Values estimated by a neural network for known or invented materials (not simulated directly)

## In₀.₉₃₇₅Al₀.₀₆₂₅As₀.₈₇₅Sb₀.₁₂₅–InₓGa₁₋ₓSb (x = 0.4375) heterointerface, coherently strained to (001)-oriented GaAs
ML-HSE06+SOC results
remark: this method failed a lab check
CBM of In₀.₄₃₇₅Ga₀.₅₆₂₅Sb relative to In₀.₉₃₇₅Al₀.₀₆₂₅As₀.₈₇₅Sb₀.₁₂₅: 0.44 eV

## Si₁₋ₓGeₓ (x = 0.9375)–Si₀.₈₇₅Ge₀.₀₃₁₂₅Sn₀.₀₉₃₇₅ heterointerface, coherently strained to (001)-oriented Sn
ML-HSE06+SOC results
remark: this method failed a lab check
CBM of Si₀.₈₇₅Ge₀.₀₃₁₂₅Sn₀.₀₉₃₇₅ relative to Si₀.₀₆₂₅Ge₀.₉₃₇₅: -0.33 eV

## In₀.₃₁₂₅Ga₀.₆₈₇₅As₀.₂₅Sb₀.₇₅–AlAs₀.₁₈₇₅P₀.₆₂₅Sb₀.₁₈₇₅ heterointerface, coherently strained to (110)-oriented GaAs
ML-HSE06+SOC results
remark: this method failed a lab check
CBM of AlAs₀.₁₈₇₅P₀.₆₂₅Sb₀.₁₈₇₅ relative to In₀.₃₁₂₅Ga₀.₆₈₇₅As₀.₂₅Sb₀.₇₅: 0.15 eV

## In₀.₅Al₀.₀₆₂₅Ga₀.₄₃₇₅As–Al₀.₆₂₅Ga₀.₃₇₅As₀.₁₂₅Sb₀.₈₇₅ heterointerface, coherently strained to (001)-oriented InP
ML-HSE06+SOC results
remark: this method failed a lab check
CBM of Al₀.₆₂₅Ga₀.₃₇₅As₀.₁₂₅Sb₀.₈₇₅ relative to In₀.₅Al₀.₀₆₂₅Ga₀.₄₃₇₅As: 0.86 eV

## In0.25Ga0.75As0.625P0.375/Zn0.9375Cd0.0625S0.8125Te0.1875 on GaAs(001)
ML-HSE06+SOC results
remark: this method failed a lab check
CBM of Zn₀.₉₃₇₅Cd₀.₀₆₂₅S₀.₈₁₂₅Te₀.₁₈₇₅ relative to In₀.₂₅Ga₀.₇₅As₀.₆₂₅P₀.₃₇₅: 0.19 eV

## Si₁₋ₓGeₓ (x = 0.15625)–Si₁₋ₓGeₓ (x = 0.1875) heterointerface, coherently strained to (001)-oriented Si₀.₅Ge₀.₅
ML-HSE06+SOC results
remark: this method failed a lab check
CBM of Si₀.₈₁₂₅Ge₀.₁₈₇₅ relative to Si₀.₈₄₃₇₅Ge₀.₁₅₆₂₅: 0.03 eV

## In₀.₁₈₇₅Ga₀.₈₁₂₅As₀.₃₇₅P₀.₆₂₅–AlAs₁₋ₓPₓ (x = 0.3125) heterointerface, coherently strained to (001)-oriented GaAs₀.₈₁₂₅P₀.₁₈₇₅
ML-HSE06+SOC results
remark: this method failed a lab check
CBM of AlAs₀.₆₈₇₅P₀.₃₁₂₅ relative to In₀.₁₈₇₅Ga₀.₈₁₂₅As₀.₃₇₅P₀.₆₂₅: -0.25 eV

## ZnSe/In0.625Al0.25Ga0.125As0.6875Sb0.3125 on Al0.5625Ga0.4375As(001)
ML-HSE06+SOC results
remark: this method failed a lab check
CBM of In₀.₆₂₅Al₀.₂₅Ga₀.₁₂₅As₀.₆₈₇₅Sb₀.₃₁₂₅ relative to ZnSe: -0.25 eV

## Zn0.6875Cd0.3125Se/InP on Zn0.0625Cd0.9375S(001)
ML-HSE06+SOC results
remark: this method failed a lab check
CBM of InP relative to Zn₀.₆₈₇₅Cd₀.₃₁₂₅Se: -0.07 eV

## GaAs/In0.25Al0.6875Ga0.0625As0.875P0.125 on GaAs(110)
ML-HSE06+SOC results
remark: this method failed a lab check
CBM of In₀.₂₅Al₀.₆₈₇₅Ga₀.₀₆₂₅As₀.₈₇₅P₀.₁₂₅ relative to GaAs: 0.12 eV

## Si₁₋ₓGeₓ (x = 0.625)–CdS₁₋ₓSeₓ (x = 0.375) heterointerface, coherently strained to (001)-oriented GaAs
ML-HSE06+SOC results
remark: this method failed a lab check
CBM of CdS₀.₆₂₅Se₀.₃₇₅ relative to Si₀.₃₇₅Ge₀.₆₂₅: -0.49 eV

## In₀.₉₃₇₅Al₀.₀₆₂₅As₀.₇₅Sb₀.₂₅–Al₀.₅Ga₀.₅As₀.₈₁₂₅P₀.₁₈₇₅ heterointerface, coherently strained to (001)-oriented In₀.₅₅Ga₀.₄₅As
ML-HSE06+SOC results
remark: this method failed a lab check
CBM of Al₀.₅Ga₀.₅As₀.₈₁₂₅P₀.₁₈₇₅ relative to In₀.₉₃₇₅Al₀.₀₆₂₅As₀.₇₅Sb₀.₂₅: 0.66 eV

## GaP/In0.5Ga0.5As0.5625Sb0.4375 on GaAs(001)
ML-HSE06+SOC results
remark: this method failed a lab check
CBM of In₀.₅Ga₀.₅As₀.₅₆₂₅Sb₀.₄₃₇₅ relative to GaP: -0.19 eV

## InAs–Al₀.₉₃₇₅Ga₀.₀₆₂₅As₀.₃₁₂₅Sb₀.₆₈₇₅ heterointerface, coherently strained to (001)-oriented InP
ML-HSE06+SOC results
remark: this method failed a lab check
CBM of Al₀.₉₃₇₅Ga₀.₀₆₂₅As₀.₃₁₂₅Sb₀.₆₈₇₅ relative to InAs: 1.09 eV

## Al0.4375Ga0.5625As0.5Sb0.5/In0.5Al0.1875Ga0.3125As on InP(001)
ML-HSE06+SOC results
remark: this method failed a lab check
CBM of In₀.₅Al₀.₁₈₇₅Ga₀.₃₁₂₅As relative to Al₀.₄₃₇₅Ga₀.₅₆₂₅As₀.₅Sb₀.₅: -0.73 eV

## In₀.₉₃₇₅Ga₀.₀₆₂₅As₀.₉₃₇₅Sb₀.₀₆₂₅–AlAs₁₋ₓSbₓ (x = 0.875) heterointerface, coherently strained to (001)-oriented InAs
ML-HSE06+SOC results
remark: this method failed a lab check
CBM of AlAs₀.₁₂₅Sb₀.₈₇₅ relative to In₀.₉₃₇₅Ga₀.₀₆₂₅As₀.₉₃₇₅Sb₀.₀₆₂₅: 1.35 eV

## Zn0.625Cd0.375S0.625Se0.375/Hg0.5Zn0.5S0.6875Se0.3125 on ZnSe(110)
ML-HSE06+SOC results
remark: this method failed a lab check
CBM of Hg₀.₅Zn₀.₅S₀.₆₈₇₅Se₀.₃₁₂₅ relative to Zn₀.₆₂₅Cd₀.₃₇₅S₀.₆₂₅Se₀.₃₇₅: -0.72 eV

## Al0.1875Ga0.8125Sb/In0.3125Al0.6875As0.4375Sb0.5625 on Zn0.375Cd0.625Se(001)
ML-HSE06+SOC results
remark: this method failed a lab check
CBM of In₀.₃₁₂₅Al₀.₆₈₇₅As₀.₄₃₇₅Sb₀.₅₆₂₅ relative to Al₀.₁₈₇₅Ga₀.₈₁₂₅Sb: 0.03 eV

## GaAs₁₋ₓSbₓ (x = 0.8125)–InₓGa₁₋ₓAs (x = 0.25) heterointerface, coherently strained to (001)-oriented InP
ML-HSE06+SOC results
remark: this method failed a lab check
CBM of In₀.₂₅Ga₀.₇₅As relative to GaAs₀.₁₈₇₅Sb₀.₈₁₂₅: -0.62 eV

## ZnTe–ZnS₁₋ₓTeₓ (x = 0.75) heterointerface, coherently strained to (110)-oriented GaSb
ML-HSE06+SOC results
remark: this method failed a lab check
CBM of ZnS₀.₂₅Te₀.₇₅ relative to ZnTe: -0.57 eV

## AlP–InₓAl₁₋ₓAs (x = 0.5625) heterointerface, coherently strained to (001)-oriented GaAs₀.₇₅Sb₀.₂₅
ML-HSE06+SOC results
remark: this method failed a lab check
CBM of In₀.₅₆₂₅Al₀.₄₃₇₅As relative to AlP: 0.28 eV

## InₓGa₁₋ₓP (x = 0.1875)–Ge heterointerface, coherently strained to (001)-oriented AlP
ML-HSE06+SOC results
remark: this method failed a lab check
CBM of Ge relative to In₀.₁₈₇₅Ga₀.₈₁₂₅P: -0.23 eV

## Si₁₋ₓGeₓ (x = 0.3125)–GaAs heterointerface, coherently strained to (110)-oriented Si₀.₅Ge₀.₅
ML-HSE06+SOC results
remark: this method failed a lab check
CBM of GaAs relative to Si₀.₆₈₇₅Ge₀.₃₁₂₅: 0.25 eV

## GaAs–In₀.₃₇₅Al₀.₆₂₅As₀.₃₇₅P₀.₆₂₅ heterointerface, coherently strained to (001)-oriented Zn₀.₈₇₅Cd₀.₁₂₅S
ML-HSE06+SOC results
remark: this method failed a lab check
CBM of In₀.₃₇₅Al₀.₆₂₅As₀.₃₇₅P₀.₆₂₅ relative to GaAs: -0.32 eV